compound & symmetry & system & theory & ionization potential [eV] \\
\hline
(10$\bar{1}$0)-oriented Gd(SO$_{4}$)Cl surface & #149 & from the bulk band edges & ML-r²SCAN & 8.4 \\
(10$\bar{1}$0)-oriented HgTc$_{2}$O$_{8}$ surface & #147 & from the bulk band edges & ML-r²SCAN & 9.0 \\
(103)-oriented Y$_{4}$Mg$_{3}$SnO$_{11}$ surface & #2 & from the bulk band edges & ML-HSE06 & 7.1 \\
(10$\bar{1}$1)-oriented Ca$_{2}$VO$_{3}$ surface & #164 & from the bulk band edges & ML-HSE06 & 2.7 \\